# Output of a DFT surrogate for possibly hypothetical materials (not simulated directly)

With ML-r2SCAN, we obtain for Ga₅Y (space group P6/mmm, hexagonal) (remark: without LO-TO splitting) a highest-frequency Γ mode without LO–TO splitting of 224 cm-1.

With ML-r2SCAN, we obtain for CrCuAgF₆ (space group C2/c, monoclinic) (remark: without LO-TO splitting) a highest-frequency Γ mode without LO–TO splitting of 560 cm-1.

Calculations on CdB₅H₃O₂F₅ (space group Pm, monoclinic) with ML-r2SCAN+D4 (remark: without LO-TO splitting) yield a highest-frequency Γ mode without LO–TO splitting of 2814 cm-1.

With ML-r2SCAN, we obtain for PbNa₂ (space group Cmcm, orthorhombic) (remark: without LO-TO splitting) a highest-frequency Γ mode without LO–TO splitting of 174 cm-1.

With ML-HSEsol, we obtain for NiBa₂O₂I₂ (space group C2/m, monoclinic) (remark: without LO-TO splitting) a highest-frequency Γ mode without LO–TO splitting of 589 cm-1.

With ML-r2SCAN, we obtain for K₂S₂O₇ (space group C2/c, monoclinic) (remark: without LO-TO splitting) a highest-frequency Γ mode without LO–TO splitting of 1294 cm-1.

Calculations on MnCu₂Te₂ (space group F4̄3m, cubic) with ML-r2SCAN (remark: without LO-TO splitting) yield a highest-frequency Γ mode without LO–TO splitting of 185 cm-1.

Calculations on MnGeTeO₆ (space group P3̄1c, trigonal) with ML-r2SCAN+U (remark: without LO-TO splitting) yield a highest-frequency Γ mode without LO–TO splitting of 716 cm-1.

With ML-r2SCAN+rVV10, we obtain for Zn₃Cs₇Br₁₃ (space group I4/mcm, tetragonal) (remark: without LO-TO splitting) a highest-frequency Γ mode without LO–TO splitting of 229 cm-1.

Calculations on GaInS₃ (space group P6₁, hexagonal) with ML-r2SCANh (remark: without LO-TO splitting) yield a highest-frequency Γ mode without LO–TO splitting of 387 cm-1.

With ML-r2SCAN, we obtain for GaTlCs₆Sb₄ (space group P2₁/m, monoclinic) (remark: without LO-TO splitting) a highest-frequency Γ mode without LO–TO splitting of 220 cm-1.

With ML-r2SCAN, we obtain for GaCsSi₃P₄ (space group P2₁/m, monoclinic) (remark: without LO-TO splitting) a highest-frequency Γ mode without LO–TO splitting of 511 cm-1.

Calculations on InBaF₅ (space group P2₁/c, monoclinic) with ML-r2SCAN (remark: without LO-TO splitting) yield a highest-frequency Γ mode without LO–TO splitting of 528 cm-1.

Calculations on Li2GeSiS4 (space group Pmn21) with ML-r2SCAN (remark: without LO-TO splitting) yield a highest-frequency Γ mode without LO–TO splitting of 535 cm-1.

Calculations on ZrMg₂Na₂S₄ (space group C2/m, monoclinic) with ML-r2SCAN (remark: without LO-TO splitting) yield a highest-frequency Γ mode without LO–TO splitting of 374 cm-1.

Calculations on Hf7TiS16 (space group P-4m2) with ML-r2SCAN (remark: without LO-TO splitting) yield a highest-frequency Γ mode without LO–TO splitting of 368 cm-1.